# Learned estimates of DFT results

ML-r²SCAN and r²SCAN+rVV10 run on Rb2BiScTe4 (P2/m) finished: static dielectric constant = 22
ML-r²SCAN and r²SCAN+rVV10 run on AgGaTeO (Cc) finished: static dielectric constant = 12
ML-r²SCAN+U and HSE06 run on Lu4Mg8Ni2Bi2O21 (P21/c) finished: static dielectric constant = 13
ML-PBEsol+U run on Ti2SiO5 (Fddd) finished: static dielectric constant = 12
ML-r2SCAN meta-GGA run on KZnGaF6 (P312) finished: static dielectric constant = 5.5
ML-r²SCAN+U and HSE06 run on NiGaW2O8 (Pc) finished: static dielectric constant = 21
ML-r2SCAN meta-GGA run on SrAgScSe3 (P21/m) finished: static dielectric constant = 17
ML-r2SCAN meta-GGA run on NaMgAs (P4/nmm) finished: static dielectric constant = 15
ML-r2SCAN meta-GGA run on K3In(BrO3)6 (P-1) finished: static dielectric constant = 7
ML-r²SCAN+U and HSE06 run on Rb3U4O12 (R-3m) finished: static dielectric constant = 19
ML-r²SCAN and r²SCAN+rVV10 run on Ho4Al3BTe12 (C2/m) finished: static dielectric constant = 13
ML-HSEsol run on TiTaN3 (R3c) finished: static dielectric constant = 90
ML-PBEsol+U run on PbFeO(BO3) (Pnma) finished: static dielectric constant = 17
ML-r²SCAN and HSE06 run on Ba3TeO6 (P21/c) finished: static dielectric constant = 17
ML-r²SCANh run on Ba3Mg6Ge2W3O22 (P1) finished: static dielectric constant = 13
ML-r²SCAN+U, with HSE06's ε∞ run on BaV4O8 (C2/m) finished: static dielectric constant = 15